Estimated by a model fitted to DFT

4H-SiC (P63mc), Mg-Fe pair (Mg_{Si}–Fe_{i})
functional: ML-estimated HSE
binding energy E_b for Mg_{Si}[0] + Fe_{i}[2+] ⇌ (Mg_{Si}–Fe_{i})[2+] (positive means attraction): 1.48 eV

zinc-blende BN, C-Si pair (CN–SiB)
functional: ML-predicted HSE
binding energy E_b for E_F at the VBM (positive means attraction): -0.04 eV